tetragonal MgF₂(100)/rhombohedral Zr₃O(101̄1) / ML-r2SCAN+rVV10 (remark: this method failed a lab check) / work of separation: 1.2 J/m²
Y2Te2S (space group R-3m), I on Te's site / ML-HSE (remark: further charges may be stable) / transition level above valence band (+1/0): 1.3 eV
Nb7N9 (space group C2/m), (131) surface / ML-r²SCAN / work function: 3.4 eV
K2Al2ZnSb4S11 (space group C2) / ML-HSE / energy of formation: -0.8 eV/atom
Au₆Cs₃KS₅(213̄0) surface (space group No. 157) / ML-r2SCAN+rVV10 / surface energy: 0.4 J/m2
amorphous Zn43Sn30Ga27 oxide / ML-r2SCAN+rVV10 (remark: a learned potential made the glass) / Young's modulus: 112 GPa
Ru(0001)/LaAlO₃(101̄0) / ML-r2SCAN+rVV10 (remark: this method failed a lab check) / work of separation: 1.2 J/m²
Li2TiAs2 (space group P-3m1) / ML-r2SCAN+rVV10 / shear modulus: 44 GPa
crystalline W₃Re/amorphous ZrO₂ interface / ML-r²SCAN (remark: a learned potential made the glass; this method failed a lab check) / effective work function: 4.1 eV
interface of β-Al₁.₂₅In₀.₂₅Ga₀.₅O₃ with β-Al₁.₂₅In₀.₅Ga₀.₂₅O₃, coherently strained to (001)-oriented β-Ga₂O₃ / an ML model of a dielectric-dependent hybrid with spin–orbit coupling (remark: this method failed a lab check) / hole barrier from the first layer into the second: -0.1 eV
Lu2WO6 (space group P212121), (100) surface / ML-r²SCAN / surface energy: 1.3 J/m2
N₄Si₂Ti (space group No. 122), Siᵢ center, in the growth that favours it most / ML-r2SCAN+rVV10 with HSE06 band edges (remark: further charges may be stable) / formation energy with Fermi level in mid gap: 3.0 eV